Estimates, from a fitted model

For each compound: ML-estimated band gap energy [eV]; ML-estimated highest zone-center phonon frequency [cm^-1]; ML-estimated bulk modulus [gigapascals]; ML-estimated thermal conductivity [W/(m K)]
CsV0.05P0.95PbO4 | 3.99 1124 27.1 0.95
NaMgN | 2.19 505 75 6.6
Eu0.87Fe0.13O | 1.06 358 102 2.03
Bi1.43Sb0.57Se3 | 0.69 198 38.1 0.62
Li3MnAl2Co3O10 | 2.01 688 151 3.53
Na0.5GePb1.05Cd0.7S4 | 2.21 414 36.7 0.65
Zr(SnO2)2 | 2.32 670 53 2.46
monoclinic KAsP2O6 (P21, #4) | 4.52 1155 25.0 2.00
Rb2Nd2Ti3O10 | 3.39 836 108 1.68
Ge0.4Pt0.6O2 | 2.14 789 240 24.0
orthorhombic Li2MoH4O6 (Pbca, #61) | 4.54 2412 24.0 1.84
Bi4NaNb3O12 | 3.05 819 89 1.10
hexagonal KSnP (P63mc, #186) | 1.06 308 33.5 2.51
Ba2As1.2Bi0.8Se5 | 1.23 248 35.7 0.475
MgCu2GeSe3S | 1.88 365 67 1.52
Tb3Cr0.04Ga0.96O6 | 4.74 680 156 3.31
Rb2Ta4S11 | 1.28 455 30.6 1.42
P21/c Li5SnP3 | 1.42 423 39.0 3.47
Rb2.44Gd2Cu1.56Se5 | 1.88 221 33.2 0.75
CaCu2GeS4 | 2.48 403 68 1.20
Ge0.92V0.08O2 | 3.71 970 92 8.7
Ag3HN5O5 | 3.02 2445 22.5 0.94
Cs4TaP3 | 1.60 429 16.7 0.84
cubic Cs2LiTbBr6 (Fm-3m, #225) | 5.71 211 17.5 0.473
Pmmn V1.9Yb0.1O5 | 2.15 1030 68 3.50
NaAg2BiS3 | 1.45 312 36.3 0.352
Ba2CuMoO6 | 2.03 798 113 2.31
orthorhombic CeV2K2O8 (Imma, #74) | 2.20 897 47.8 1.97
Mg0.1Ni0.9O | 3.86 515 190 13.8
Sr4TmSnAs3O15 | 4.46 917 92 1.64
RbTaBi4TeO12 | 3.00 814 69 0.94
K2Zr0.1Ti1.9Zn2O7 | 3.62 804 77 1.81